Estimates for ideal, clean interfaces

ML-predicted r²SCAN+rVV10 gives pyrite-type PdAs2(110) covered by CsCl-type TmTl(110) an interfacial work of separation of 2.2 J/m2. ML-predicted r²SCAN+rVV10 predicts that AgMg(110) on HfO2(111) (baddeleyite structure) (remark: this method failed a lab check: a work of adhesion's change between two substrates) has an interfacial work of separation of 0.94 J/m2. ML-predicted r²SCAN+rVV10 predicts that rhombohedral NaLuS2(0001) covered by tetragonal Pd4S(001) (remark: this method failed a lab check: work of separation) has an interfacial work of separation of 0.98 J/m2. ML-predicted r²SCAN+rVV10 predicts that cubic PbS(111) covered by P-AuBr(001) has an interfacial work of separation of 0.21 J/m2. ML-predicted r²SCAN+rVV10 gives Fm-3m Ir(100) on Fm-3m K2S(111) (remark: this method failed a lab check: work of separation) an interfacial work of separation of 0.57 J/m2. ML-predicted r²SCAN+rVV10 predicts that hexagonal WN(0001) covered by β-W(111) has an interfacial work of separation of 6.72 J/m2. ML-predicted r²SCAN+rVV10 predicts that hexagonal Hf(10-11) covered by monoclinic TaSb2(10-1) has an interfacial work of separation of 2.55 J/m2. ML-predicted r²SCAN+rVV10 predicts that cubic MgSe(100) covered by AlB2-type ThNi2(10-11) (remark: this method failed a lab check: work of separation) has an interfacial work of separation of 1.22 J/m2. ML-predicted r²SCAN+rVV10 gives P-6m2 MoP(0001) on Pnnm OsSb2(101) (remark: this method failed a lab check: work of separation) an interfacial work of separation of 3.53 J/m2. ML-predicted r²SCAN+rVV10 gives the Ta2C(01−12) (anti-CdI2 type)–CuPd(110) interface (remark: this method has passed no lab check, and failed one on pairs that react) an interfacial work of separation of 3.83 J/m2. ML-predicted r²SCAN+rVV10 predicts that Pnma Co2Si(100) on Pm-3m YbIn(110) has an interfacial work of separation of 3.32 J/m2. ML-predicted r²SCAN+rVV10 predicts that Im-3m Ta(100) on Pm-3m Cu3Au(100) has an interfacial work of separation of 3.97 J/m2.